Output of a DFT surrogate for materials that may not exist.

ML-r2SCAN gives BaCa3Hf3ZrN8 (space group P2) (remark: without LO-TO splitting) a highest zone-center phonon frequency of 695 cm⁻¹.

ML-r2SCAN predicts that CuAu3 (space group I4/mmm) has a formation energy of -0.01 eV per atom.

ML-revTPSS gives Ni3In2Ge (space group P6/mmm) a predicted band gap of 0.00 eV.

ML-r2SCAN+rVV10 predicts that C26Nb33O28H13 glass (mass density 1.775 g cm⁻³) (remark: a learned potential made the glass) has a formation energy of -1.13 eV/atom.

ML-r2SCAN+rVV10 with HSE06 band edges predicts that tetragonal AgLaOS (001) covered by hexagonal BeO (11-20) has a valence offset (film less substrate) of -4.15 eV.

ML-r2SCAN+rVV10 predicts that the fcc Pd (111)/cubic InSb (111)A interface (remark: this method failed a lab check) has a work of separation of 2.66 J/m².

an ML model of a learned potential gives Si0.46Sr0.38La0.16O0.835N0.47 glass a density of 4.16 g/cm³.

ML-r2SCAN gives the In_O + O_In antisite pair in In6O8(O2) (space group R-3) (charge: 0) an energy to exchange two nearby atoms of 6.14 eV.

ML-r2SCAN+rVV10 predicts that Ge30As8Se62 glass (remark: a learned potential made the glass) has a density of 4.26 g/cm³.

ML-r2SCAN predicts that La3Ti deposited on SiO2 (remark: a learned potential made the glass) has a unrelaxed work of separation of 2.94 J/m².

an ML model of the study of a defect (r2SCAN+rVV10, against HSE06's band edges) gives a fluorine dopant on an oxygen site (F_O) in arsenious oxide (As4O6) (space group Fd-3m) (remark: further charges may be stable) a defect's formation energy in mid-gap, under the growth that favours it of 1.03 eV.

ML-r2SCAN and HSE06 gives Yb4Zr3O12 (space group P-1) a static dielectric constant of 18.9.

ML-r2SCAN+rVV10 with HSE06 band edges predicts that cubic Si (111) covered by cubic InAs (110), coincidence cell 3 has a valence offset (film less substrate) of -0.19 eV.

ML-r2SCAN gives Mg2HgTe3 (space group Cc) a mean electron effective mass of 0.166 electron masses.

ML-r2SCAN gives CoSb on amorphous HfSiO4 with 2 O/nm² between them (remark: a learned potential made the glass) a unrelaxed work of separation of 0.63 J/m².

ML-r2SCAN predicts that an isolated Eu solute atom in face-centered tetragonal indium metal has a heat of solution from its element of -0.86 eV.

ML-r2SCAN+rVV10 with HSE06 band edges predicts that a selenium vacancy defect (Vac_Se) in Ag2FeSiSe3S (space group Cm) (in the growth environment that most promotes this defect) (remark: further charges may be stable) has a formation energy with Fermi level in mid gap of 1.70 eV.

ML-r2SCAN+rVV10 predicts that RbNa3Ge4S6 (space group P-1) has a mean lattice thermal conductivity with one isotope of each element at 300 K by the Boltzmann equation in r2SCAN of 0.85 W/(m K).

ML-r2SCAN gives yttrium trinitrate (Y(NO3)3) (space group R3) (300 K) an isotopically pure lattice thermal conductivity of 0.70 W/(m K).

ML-PBEsol gives the (02-21) surface of La3N4 (space group R-3) a surface energy of 0.78 J/m².

ML-r2SCAN predicts that a (10-10)-oriented surface of V4Al2SeN (space group P-3m1) has a surface energy of 1.38 J/m².

ML-r2SCAN predicts that Hf3TaC3 (space group Cm) has a shear modulus of 149 GPa.

ML-r2SCAN gives a (11-24)-oriented surface of V2Tc2Se (space group P6/mmm) a work function of 4.19 eV.

ML-r2SCAN with HSE06 band edges predicts that Bi vacancy in CdBi2HfO6 (space group R3) (in the growth that favours it most) (remark: further charges may be stable) has a formation energy with Fermi level in mid gap of 0.39 eV.

ML-HSE06+SOC gives In0.875Ga0.125As/InP grown on GaSb(110) (remark: this method failed a lab check) a hole barrier from the first layer into the second of 0.30 eV.

ML-r2SCAN predicts that Sc3Ir2Ga7 (space group Cmmm) has a formation energy of -0.65 eV per atom.

ML-r2SCAN+rVV10 gives Fm-3m CoSi2(111) on Pn-3m Cu2O(110) (remark: this method failed a lab check) a work of separation of 2.11 J/m².

ML-r2SCAN gives YRh2Au9O18 (space group R-3) a bulk modulus of 134 GPa.

ML-r2SCAN gives a film of Ti2Cu3 on α-Ga2O3 (0001) an interface energy of -3.32 J/m².

ML-r2SCAN+rVV10 gives Mg2Cd7Ga2Te18Se2 (space group P-1) a hole mass of 0.88 m_e.

ML-r2SCAN+rVV10 predicts that Hf0.62Al0.38O1.102N0.472 glass (remark: a learned potential made the glass) has a density of 7.82 g/cm³.

ML-RPBE predicts that a (121)-oriented surface of LiHfMgNbO6 (space group P4_2/m) has an adsorption energy of H by RPBE of 0.42 eV.